Crystal & Symmetry & Case & Functional & Defect formation energy [eV] \\
\hline
KAlCd$_3$ & I4mm & neutral Cd vacancy (VCd), Cd-rich & ML-r²SCAN & 0.71 \\
Zn4Ga4Sn & C2/m & neutral Sn vacancy, Sn-rich & ML-r²SCAN & 0.29 \\